These calculated values have been blurred a little, so none is exact.

What does approximate HSE06 with spin–orbit coupling give for the valence band offset Ev(GaSb) − Ev(In0.375Ga0.625As0.375Sb0.625) of the GaSb/In0.375Ga0.625As0.375Sb0.625 interface, coherently strained to (001)-oriented GaSb? about 0.35 eV.
Estimated vacancy formation energy E_f for diffusion of the Zr_Cu-V_Cu complex in copper (approximate r²SCAN): 1.1 eV.
With exchange and correlation described by approximate r2SCAN+rVV10 with HSE06 band edges, the conduction band offset Ec(HfNCl) − Ec(MoS2) for HfNCl on MoS2 is 0.5 eV.
Using approximate r²SCAN, we find that the migration barrier height along [0 0 1] for diffusion of interstitial C in titanium dioxide (P4_2/mnm, rutile, charge state +4) is 0.6 eV.
For largely disordered IrZr/ZrO2, with 7 O/nm² at the interface (remark: a learned potential made the glass), approximate r²SCAN gives the work of separation W_sep without relaxation as 4.14 J/m^2.
For a system consisting of the Zn-F pair (Zn_Al–F_O) in sapphire (aluminum oxide), the approximate HSE binding energy (energy released on pairing) for neutral defects is about 8.42 eV.
Note on a vacancy of O next to interstitial H in cubic Y2O3 (Ia-3): binding energy (energy released on pairing) for V_O′ + H_i′ -> (V_O–H_i)′′ with approximate PBE0 is 0.0 eV.
The approximate r²SCAN prediction for the Em (3D, upper bound) of diffusion of interstitial Sb in germania (P4_2/mnm, rutile, charge state +5) is 3.54 eV.
